Estimated by a model fitted to DFT

When Ga replacing a Se atom next to a missing Se atom in bulk 2H-WSe2 is calculated with ML-estimated HSE06 (remark: shallow levels aren't counted), the CBM-referenced depth of ε(-1/-2) is 0.15 eV.